CaGd2O4 in Pnma, neutral Gd vacancy, Gd-rich by ML-r2SCAN => energy of formation 12.32 eV
Ba4AcSbS4 in I4/m, neutral vacant S site, S-rich by ML-r²SCAN+rVV10 => energy of formation 5.10 eV
Fe3Pt in Cmmm, neutral vacant Pt site, Pt-rich by ML-r2SCAN => energy of formation 2.69 eV
CaMgO2 in P6_3mc, neutral vacant O site, O-rich by ML-r2SCAN => energy of formation 6.56 eV
La4GeN2 in Cmcm, neutral vacant N site, N-rich by ML-r2SCAN => energy of formation 3.42 eV
Cd2GeSe4 in I-42m, neutral vacant Se site, Se-rich by ML-HSE06 => energy of formation 2.02 eV
K2CdO2 in C2/c, neutral vacant K site, K-rich by ML-r2SCAN => energy of formation 2.98 eV
YAlN in P4/nmm, neutral vacant N site, N-rich by ML-r2SCAN => energy of formation 3.61 eV
RbErW2O8 in C2/c, neutral vacant O site, O-rich by ML-r2SCAN => energy of formation 5.40 eV
Sr3U2O6 in R-3c, neutral vacant U site, U-rich by ML-r²SCAN+U => energy of formation 2.17 eV
La4CdTe3 in P2/c, neutral vacant Te site, Te-rich by ML-r²SCAN+rVV10 => energy of formation 4.62 eV
Cu2HgSnO3S in Cm, neutral S vacancy, S-rich by ML-r²SCAN+rVV10 => energy of formation 1.57 eV
Al27As26N in P1, neutral vacant Al site, Al-rich by ML-r2SCAN => energy of formation 4.12 eV
Ni9O13 in C2/m, neutral O vacancy, O-rich by ML-r²SCAN+U => energy of formation 1.74 eV
Sc2PtMg in Cmc2_1, neutral vacant Pt site, Pt-rich by ML-r2SCAN => energy of formation 3.74 eV
Zr2Se in Pnnm, neutral vacant Se site, Se-rich by ML-r2SCAN => energy of formation 4.42 eV
SrBe(SeO3)2 in P2_1/c, neutral vacant O site, O-rich by ML-r2SCAN => energy of formation 2.86 eV
Sc2S3 in Fddd, neutral Sc vacancy, Sc-rich by ML-r2SCAN => energy of formation 8.36 eV
Hf2TiPb2 in C2/m, neutral vacant Pb site, Pb-rich by ML-r2SCAN => energy of formation 2.05 eV
Y5Mg3 in P6_3/mcm, neutral vacant Mg site, Mg-rich by ML-r2SCAN => energy of formation 1.33 eV
ScSe3 in Cmcm, neutral vacant Sc site, Sc-rich by ML-r2SCAN => energy of formation 6.57 eV
KBa6SrBi3Te3 in R3, neutral vacant Te site, Te-rich by ML-r2SCAN => energy of formation 4.57 eV
Nb3Sn2 in P4/mbm, neutral Sn vacancy, Sn-rich by ML-r2SCAN => energy of formation 1.76 eV
BaErAuS3 in Cmcm, neutral Er vacancy, Er-rich by ML-r2SCAN => energy of formation 8.25 eV